CuZn(110) bonded to MgF$_2$(100) was studied in ML-r2SCAN+rVV10 (remark: this method failed a lab check), where its adhesion work (no more than twice the surface energy of the metal) equals 0.293 J m-2.
Within ML-r2SCAN meta-GGA, NdY$_3$(BS$_3$)$_4$ (space group No. 155) is found to have a birefringence Δn of 0.100.